Properties predicted by machine learning for possibly hypothetical materials:

t-ZrO<sub>2</sub>(001) with a matlockite-type CaHBr(001) overlayer, lattice match 4 by ML-r²SCAN+rVV10 -> interface dipole -0.24 eV
R-3m Ba3Nb2O8(0001) on Fm-3m ThO2(110) by ML-r²SCAN+rVV10 -> interface dipole -1.46 eV
rhombohedral NaScO<sub>2</sub>(0001) with a trigonal Ag<sub>2</sub>BaS<sub>2</sub>(10-11) overlayer by ML-r²SCAN+rVV10 -> interface dipole 3.00 eV
tetragonal ZnGeP<sub>2</sub>(110) with a tetragonal InGaP<sub>2</sub>(100) [zincblende (110)] overlayer by ML-r²SCAN+rVV10 -> interface dipole -0.18 eV
cubic Ge(100) with a trigonal HfS<sub>2</sub>(0001) overlayer, lattice match 2 by ML-r²SCAN+rVV10 -> interface dipole 0.83 eV
Cc Ga2Se3(010) on P41212 TeO2(101) by ML-r²SCAN+rVV10 -> interface dipole 0.57 eV
hexagonal SrTa<sub>4</sub>O<sub>11</sub>(10-12) with a H-phase Ti<sub>2</sub>AlN(0001) overlayer by ML-r²SCAN+rVV10 -> interface dipole 1.18 eV
cubic Xe(110) with an orthorhombic Si<sub>2</sub>N<sub>2</sub>O(010) overlayer by ML-r²SCAN+rVV10 -> interface dipole 0.17 eV
Fm-3m MgS(100) on Pnma CaSnO3(010) by ML-r²SCAN+rVV10 -> interface dipole 0.24 eV
hexagonal ZnO(11-20) with a monoclinic TiS<sub>3</sub>(001) overlayer by ML-r²SCAN+rVV10 -> interface dipole -0.56 eV
rhombohedral MgPSe<sub>3</sub>(0001) with a CaFe2O4-type SrY<sub>2</sub>O<sub>4</sub>(100) overlayer by ML-r²SCAN+rVV10 -> interface dipole -0.26 eV
hexagonal AlN(10-10) with a HfO<sub>2</sub>(011) (Pbca) overlayer by ML-r²SCAN+rVV10 -> interface dipole -0.54 eV
monoclinic Ga<sub>4</sub>GeO<sub>8</sub>(20-1) with a cubic C(111) overlayer by ML-r²SCAN+rVV10 -> interface dipole -1.21 eV
Fm-3m BaSe(100) on R3m InSe(0001) by ML-r²SCAN+rVV10 -> interface dipole -0.28 eV
orthorhombic PbBr<sub>2</sub>(101) with a rhombohedral RbTmO<sub>2</sub>(10-11) overlayer, lattice match 2 by ML-r²SCAN+rVV10 -> interface dipole -2.84 eV
cubic CdTe(110) with a trigonal Ge<sub>2</sub>Sb<sub>2</sub>Te<sub>5</sub>(0001) overlayer by ML-r²SCAN+rVV10 -> interface dipole -0.09 eV
SnSe(100) (Pnma) with a tetragonal Mo<sub>2</sub>N(101) overlayer by ML-r²SCAN+rVV10 -> interface dipole 0.01 eV
cubic Cs<sub>2</sub>TeCl<sub>6</sub>(111) with a tetragonal CoPt(001) overlayer by ML-r²SCAN+rVV10 -> interface dipole 0.44 eV
cubic AlAs(110) with a cubic InP(110) overlayer by ML-r²SCAN+rVV10 -> interface dipole -0.08 eV
rhombohedral RbLaO<sub>2</sub>(10-14) with a rhombohedral Y<sub>6</sub>WO<sub>12</sub>(10-11) overlayer by ML-r²SCAN+rVV10 -> interface dipole 1.62 eV
tetragonal AgGaS<sub>2</sub>(110) with a cubic GaAs(110) overlayer by ML-r²SCAN+rVV10 -> interface dipole -0.27 eV
tetragonal ZnSnAs<sub>2</sub>(100) with a cubic ZnS(110) overlayer by ML-r²SCAN+rVV10 -> interface dipole 0.39 eV
trigonal AlPO<sub>4</sub>(0001) with a B1 KF(100) overlayer by ML-r²SCAN+rVV10 -> interface dipole -3.41 eV
Pm-3m PdCu3(111) on R-3 NiTiO3(0001) by ML-r²SCAN+rVV10 -> interface dipole 0.85 eV